Formula	Symmetry	Method	Total (electronic + ionic) dielectric constant
Ge3H4AgN3	Pna21	ML-r2SCAN and r2SCAN+rVV10	7
La2Te2S	Cmc21	ML-r2SCAN and r2SCAN+rVV10	17
BeCdSi2P4	I-4	ML-r2SCANh	11
Fr2Li6Mg9HgH28	Pnma	ML-r2SCAN	13
Cs2RbK2ReO6	C2/m	ML-r2SCAN	13
Al2In9GaP12 (aluminum indium gallium phosphide)	Pmma	ML-HSEsol	11
Ce4AuN4Br3	Amm2	ML-r2SCAN	25
Er2O2S	P-3m1	ML-r2SCAN	13
Li2ReSbTeI7	Pnma	ML-r2SCAN and r2SCAN+rVV10	14
HoY3O6 (holmium yttrium oxide)	Ia-3	ML-HSEsol	13
ScFeO3 (scandium iron oxide)	R3c	ML-r2SCAN+U, with HSE06's ε∞	21
LaTbS3O12	P6322	ML-HSE06	7
KNa3(SeO3)2	P-3	ML-r2SCAN0	6.5
Mg4Zn2Te3W6O24	Cm	ML-r2SCAN+U and HSE06	14
CsHoCdSe3 (cesium holmium cadmium selenide)	Cmcm	ML-r2SCAN and r2SCAN+rVV10	11
Mg2Sn2SbP3	C2	ML-r2SCAN and r2SCAN+rVV10	12
BaMgSiO4	P213	ML-r2SCANh	9
La4V5Hf4O22	P-1	ML-r2SCAN+U and HSE06	27
Cs16V7AsO28	C2/m	ML-r2SCAN	9
Al7Ge2P7	R3m	ML-r2SCAN	11
SrPd2F8 (strontium palladium fluoride)	C2/m	ML-r2SCAN and HSE06	6.4
RbKCuAs (rubidium potassium copper arsenide)	P21/m	ML-r2SCAN+rVV10 and HSE06	10
Hg(OH)2	P-3m1	ML-r2SCAN+D4	8
β-Li3VO4	-	ML-r2SCAN+U and HSE06	6.3
BaSr2Ti2H14 (barium strontium titanium hydride)	Immm	ML-r2SCAN	13
In3AsO3	R-3	ML-r2SCAN+rVV10	17
Ga2TiO4 (gallium titanium oxide)	R3m	ML-r2SCAN	21
BiFe3O6 (bismuth iron oxide)	P212121	ML-r2SCAN+U and HSE06	25
Li2CrGa3O7	Ia-3d	ML-r2SCAN	10
CdB2O4	P63	ML-r2SCAN	10
LaSc3(BO3)4	R32	ML-HSE06	15
SrZnO2	R-3m	ML-r2SCAN	8